Estimates for ideal, clean interfaces

| crystal | method | ideal work of separation [J m⁻²] |
|---|---|---|
| NbRh3(111) (Pm-3m) grown on LaH2(111) (Fm-3m) | ML-r2SCAN+rVV10 | 2.77 |